Q: What does ML-r²SCAN+rVV10 give for the cesium silver thorium selenide Cs₂Ag₂ThSe₄ [#12] (T = 300 K)?
A: The lattice thermal conductivity κ_l in the absence of isotopic disorder is 0.87 W/m-K.

Task: estimate the ML-r²SCAN result for Y3ZnIn2 [P4/mmm].
Answer: plasma frequency ω_p 3.25 eV

Q: What does ML-r²SCAN+rVV10 with HSE06 band edges give for I-42m Zr3GeO8(101) on Fm-3m MgS(100)?
A: The valence band offset of the film with respect to the substrate is -2.10 eV.

Q: What does ML-HSE06 with spin–orbit coupling give for the InₓAl₁₋ₓAs (x = 0.25)–Al₀.₅Ga₀.₅As₀.₁₂₅Sb₀.₈₇₅ heterointerface, (110) orientation, at the in-plane lattice constant of AlP₀.₃₇₅Sb₀.₆₂₅ (remark: this method failed a lab check)?
A: The valence band offset of the first layer with respect to the second layer is -0.90 eV.